{"formula": "Mo3Ge on InAs(001)", "xc": "ML-DFT (r2SCAN)", "interface energy [J/m²]": 1.31}
{"formula": "MgB2 on Ga2AsSb(001)", "xc": "ML-DFT (r2SCAN)", "interface energy [J/m²]": 0.75}